| formula | space group | system | functional | remark | result |
|---|---|---|---|---|---|
| lead metagermanate (PbGeO<sub>3</sub>) | R-3 | (0001) face | ML-r2SCAN+rVV10 | - | ionization energy 5.1 eV |
| Ba<sub>3</sub>MgS<sub>4</sub> | R3c | - | ML-r2SCAN, with HSE06's ε∞ | - | static dielectric constant 13 |
| Mg<sub>2</sub>NO | P2<sub>1</sub>/c | - | ML-PBEsol | - | bulk modulus 131 GPa |
| (-112)-oriented ordered Hf<sub>0.75</sub>Ti<sub>0.25</sub>O<sub>2</sub> surface | P-1 | from the bulk band edges | ML-HSE06 | - | ionization energy 7.9 eV |
| KLi<sub>2</sub>Sb | Pmmn | - | ML-r2SCAN+rVV10 | - | predicted band gap 1.3 eV |
| Li3TiMnSnSe6 | P-1 | (001) surface | ML-r2SCAN | - | surface energy 0.3 J/m2 |
| ordered Zr<sub>0.5</sub>Ti<sub>0.5</sub>Si | Pmc2<sub>1</sub> | Zr/Ti site exchange, charge: 0 | ML-r2SCAN | - | energy to exchange two nearby atoms 0.4 eV |
| Ge2TeS | R-3m | (10-14) surface | ML-r2SCAN | - | adsorption energy of CH3 by r2SCAN 1.2 eV |
| UH14C15O9 | P1, triclinic | - | ML-HSE06 | - | electronic permittivity 2.8 |
| Zn<sub>2</sub>AlCr<sub>3</sub>Se<sub>8</sub> | R-3m | - | ML-r2SCAN | - | bulk modulus 78 GPa |
| titanium monoboride on InAlAs<sub>2</sub> (110) | - | - | ML-r2SCAN | - | interface energy 1.3 J/m² |
| Fe9Ge | P4/n | (101) surface | ML-r2SCAN | - | adsorption energy of CO by r2SCAN -2.0 eV |
| CsHgAlTe<sub>3</sub> | P2<sub>1</sub>/c | neutral missing Hg atom (v<sub>Hg</sub>), Hg-rich regime | ML-r2SCAN | - | formation energy 1.3 eV |
| cubic lead telluride (100) on a rhombohedral gallium oxide (01-12) substrate | - | - | ML-r2SCAN+rVV10 | this method failed a lab check | work of separation 0.6 J/m² |
| I4/mcm Ba3SiO5(112) on P-31m CaSb2O6(10-12) | - | - | ML-r2SCAN+rVV10 | this method failed a lab check | work of separation 1.1 J/m² |
| amorphous La51Sn35B14 oxide | - | - | ML-r2SCAN | a learned potential made the glass | static dielectric constant 19 |